Approximate values: calculated results with some random noise added.

The approximate DFT-r2SCAN result for the E(solute at interface) − E(solute in bulk In0.5Ga0.5As) of In0.5Ga0.5As on InP(001) with Cl incorporated interstitially at the interface (sheet concentration of 1.43×10¹⁴ atoms/cm²) (remark: a nearly equal site gives another shift) is about 0.12 eV.
Modelling In substituting for Ge or Si at the interface between Si0.5Ge0.5 and the Ge(001) substrate (sheet concentration of 0.78×10¹⁴ atoms/cm²) (remark: the alloy is an ordered stand-in) with approximate DFT-r2SCAN, one finds that the E_seg (from bulk Ge) is 0.0 eV.
The table lists the approximate DFT-HSE06 E(solute at interface) − E(solute in bulk GaN) for Ge replacing Al or Ga at the interface of Al0.25Ga0.75N grown on GaN(0001) (sheet concentration of 2.85×10¹⁴ atoms/cm²) as 0.07 eV.
If you need the E(solute at interface) − E(solute in bulk AlN) for Se substituting for N at the AlN/GaN(0001) heterointerface (sheet concentration of 2.85×10¹⁴ atoms/cm²), approximate DFT-HSE06 gives -0.74 eV.
For substitutional Sn on the Si site at the GaP/Si(001) interface (sheet concentration of 1.69×10¹⁴ atoms/cm²), the E_seg (from bulk Si) at the approximate DFT-HSE06 level of theory is about -0.06 eV.
Evaluating the E_seg (from bulk Si) for the Si-on-Si0.75Ge0.25(001) heterojunction with B incorporated on an interfacial Ge or Si lattice site (sheet concentration of 1.66×10¹⁴ atoms/cm²) (remark: the alloy is an ordered stand-in) with approximate DFT-r2SCAN gives -0.1 eV.
In the approximate DFT-HSE06 description of Al0.25Ga0.75As on GaAs(001) with H incorporated interstitially at the interface (sheet concentration of 1.56×10¹⁴ atoms/cm²), the E(solute at interface) − E(solute in bulk GaAs) is -0.1 eV.
Based on approximate DFT-HSE06, the E(solute at interface) − E(solute in bulk Si0.75Ge0.25) for interstitial Cu at the Si/Si0.75Ge0.25(001) interface (sheet concentration of 1.66×10¹⁴ atoms/cm²) (remark: the alloy is an ordered stand-in) is estimated at about -0.01 eV.
Using approximate DFT-r2SCAN, we find that the E_seg (from bulk Ge) for interstitial lithium at the interface of germanium grown on (001)-oriented silicon (sheet concentration of 1.69×10¹⁴ atoms/cm²) is -0.16 eV.
Here the E_seg (from bulk Ge) for interstitial copper at the interface of germanium grown on (001)-oriented silicon (sheet concentration of 1.69×10¹⁴ atoms/cm²) (remark: another sort of site lies lower) is given by approximate DFT-r2SCAN as -0.6 eV.
Approximate DFT-r2SCAN predicts the E(solute at interface) − E(solute in bulk GaN) for Si in place of Al or Ga at the interface of AlN on GaN(0001) (2.85×10¹⁴ per cm²) to be 0.32 eV.
The approximate DFT-r2SCAN functional places the E(solute at interface) − E(solute in bulk Si0.75Ge0.25) for substitutional B on Ge or Si sites at the Si0.75Ge0.25/Si(110) interface (sheet concentration of 1.19×10¹⁴ atoms/cm²) (remark: the alloy is an ordered stand-in) at about -0.04 eV.
Modelling C in place of Ge or Si at the interface of Ge on Si(001) (1.69×10¹⁴ per cm²) with approximate DFT-HSE06, one finds that the E_seg (from bulk Si) is -0.01 eV.
Density functional theory with approximate DFT-r2SCAN puts the E_seg (from bulk Ge) for substitutional B on Ge or Si sites at the Ge/Si0.25Ge0.75(001) interface (sheet concentration of 1.59×10¹⁴ atoms/cm²) (remark: the alloy is an ordered stand-in) at about 0.03 eV.
We report the approximate DFT-r2SCAN E(solute at interface) − E(solute in bulk GaN) for Cl as an interstitial at the interface of AlN on GaN(0001) (2.85×10¹⁴ per cm²) as about -0.2 eV.
Note that the approximate DFT-r2SCAN E_seg (from bulk Ge) for substitutional S on Ge or Si sites at the Ge/Si0.25Ge0.75(001) interface (sheet concentration of 1.59×10¹⁴ atoms/cm²) (remark: the alloy is an ordered stand-in) is -0.22 eV.
